Estimates, from a fitted model

For each compound: ML-estimated Debye temperature [K]; ML-estimated modulus of compression [GPa]
ordered In0.5Al0.5Bi = 160 45
GaMg3Te2 = 230 38
Mo3Pd2C = 400 290
SrLi4 = 220 12
CuSbAg = 230 80
Sr6Al3Bi3Pd7 = 210 63
NaAl0.99Sn0.01Ge = 280 39
Hf2Rh3Si4 = 370 200
ordered CaMnSn2.5Si1.5 = 290 67
TaBaSe2 (P63/mmc) = 200 62
YbAl10Cu0.01Os1.99 = 400 120
Mn0.3Zr0.7 (Im-3m) = 280 100
RbTlS2 = 160 22
CaSi2Pt2 = 250 140
SrSe2O6 (P-31m) = 270 39
HfFe3B2 = 510 230
V3Mo2W6Au = 330 280
Ho3Yb12Nb6B20 = 350 130
C4GeNi2Y3Zr = 430 140
Ru0.89Os0.08Ir0.03As1.9P0.1 = 450 160
Sr7Pd3 = 170 26
BaB6Os3 = 470 220
F2 = 160 4.0
ScAuP = 290 120
Ni0.03GeRu0.97 (P213) = 390 180
SrGa0.5Al0.5Ge = 280 51
Zn3Si2Te6 = 180 32
La2Ni9Si = 360 140
KCrTe2 = 210 36
CaPt = 230 90
MgO2 (I4/mmm) = 810 150
ZrIn3 = 290 79